{"compound": "AlAu–amorphous HfO2 interface, with 4.5 interfacial O atoms per nm²", "method": "ML-r2SCAN", "remark": "a learned potential made the glass; this method failed a lab check", "gate electrode EWF [eV]": 3.87}